Estimates from a network trained on simulations for real and hypothetical materials

| Compound | Space group | Case | Theory | Result |
|---|---|---|---|---|
| SiNi₃Ge₃B₁₀ | #8 | - | ML-r²SCAN | reflectance (633 nm) 48 % |
| In₆IrO₁₂ | #148 | at 300 K | ML-r²SCAN | median free path (heat carriers) 40 nm |